GaCrCu2 in Fm-3m, neutral Ga-site vacancy, Ga-rich
functional: ML-r²SCAN
unrelaxed formation energy: 2.20 eV

Y2GeO5 in C2/c, neutral Y vacancy, Y-rich
functional: ML-r²SCAN
unrelaxed formation energy: 16.5 eV

ZnGeTe2 in I-42d, neutral Zn vacancy, Zn-rich
functional: ML-r²SCAN
unrelaxed formation energy: 1.44 eV

testibiopalladite (PdSbTe), neutral Sb-site vacancy, Sb-rich
functional: ML-r²SCAN
unrelaxed formation energy: 1.91 eV

Rh2SrSe4 in Cmcm, neutral Se-site vacancy, Se-rich
functional: ML-r²SCAN+rVV10
unrelaxed formation energy: 2.68 eV

Y4RuCu3 in P4/mmm, neutral Y vacancy, Y-rich
functional: ML-r²SCAN
unrelaxed formation energy: 2.96 eV

Be5Te3S2 in I-4m2, neutral S-site vacancy, S-rich
functional: ML-r²SCAN
unrelaxed formation energy: 5.5 eV

YAlN in P4/nmm, neutral N vacancy, N-rich
functional: ML-r²SCAN
unrelaxed formation energy: 3.94 eV

Cu2TiU4Se in P2/m, neutral U-site vacancy, U-rich
functional: ML-r²SCAN+rVV10
unrelaxed formation energy: 2.05 eV

LaNiZr in P-62m, neutral Zr-site vacancy, Zr-rich
functional: ML-r²SCAN
unrelaxed formation energy: 2.50 eV

ZrAl2N3 in P63mc, neutral Al-site vacancy, Al-rich
functional: ML-r²SCAN
unrelaxed formation energy: 4.30 eV

MnSe2 in Pa-3, neutral Se vacancy, Se-rich
functional: ML-r²SCAN
unrelaxed formation energy: 1.83 eV

HfZn in Fd-3m, neutral Zn vacancy, Zn-rich
functional: ML-r²SCAN
unrelaxed formation energy: 2.23 eV

V2Hf3 in P4/mbm, neutral vanadium-site vacancy, V-rich
functional: ML-r²SCAN
unrelaxed formation energy: 2.04 eV

MgZnCdHgGe2As8 in P3, neutral As vacancy, As-rich
functional: ML-r²SCAN
unrelaxed formation energy: 2.23 eV

Pd2Sr2Ba in Cmc21, neutral Sr-site vacancy, Sr-rich
functional: ML-r²SCAN
unrelaxed formation energy: 2.09 eV

NiZn12 in I4/mmm, neutral Ni vacancy, Ni-rich
functional: ML-r²SCAN
unrelaxed formation energy: 1.10 eV

Cr4Ge11 in P-1, neutral Cr vacancy, Cr-rich
functional: ML-r²SCAN
unrelaxed formation energy: 1.31 eV

Sc7B8O3 in R-3m, neutral B vacancy, B-rich
functional: ML-r²SCAN+U
unrelaxed formation energy: 3.08 eV

N2Te3 in C2/m, neutral Te-site vacancy, Te-rich
functional: ML-r²SCAN+rVV10
unrelaxed formation energy: 1.38 eV

Zr3ZnN4 in Cmmm, neutral N-site vacancy, N-rich
functional: ML-r²SCAN
unrelaxed formation energy: 3.68 eV

SnBeAg2S4 in I-4, neutral Ag-site vacancy, Ag-rich
functional: ML-r²SCAN+rVV10
unrelaxed formation energy: 1.40 eV

Ho6Fe2U in Immm, neutral U-site vacancy, U-rich
functional: ML-r²SCAN
unrelaxed formation energy: 1.85 eV

HfGe in Pnma, neutral Hf-site vacancy, Hf-rich
functional: ML-r²SCAN
unrelaxed formation energy: 3.04 eV

Ti2ZrO6 in C2/m, neutral Ti-site vacancy, Ti-rich
functional: ML-r²SCAN
unrelaxed formation energy: 18.0 eV

IrCo3Th8S4 in R-3m, neutral Co-site vacancy, Co-rich
functional: ML-r²SCAN+rVV10
unrelaxed formation energy: 1.27 eV

Ga6MoO12 in Pa-3, neutral Mo vacancy, Mo-rich
functional: ML-r²SCAN
unrelaxed formation energy: 18.1 eV

In3Al2N5 in Pna21, neutral Al vacancy, Al-rich
functional: ML-r²SCAN
unrelaxed formation energy: 10.4 eV

Fe2GaC in P63/mmc, neutral Ga vacancy, Ga-rich
functional: ML-r²SCAN
unrelaxed formation energy: 1.87 eV

Al3GaSb4 in P-43m, neutral Ga-site vacancy, Ga-rich
functional: ML-r²SCAN+rVV10
unrelaxed formation energy: 3.21 eV

CuAs2O6 in C2/c, neutral As-site vacancy, As-rich
functional: ML-r²SCAN
unrelaxed formation energy: 11.7 eV

Mn2BiCaO6 in Pmn21, neutral Ca-site vacancy, Ca-rich
functional: ML-r²SCAN+U
unrelaxed formation energy: 8.5 eV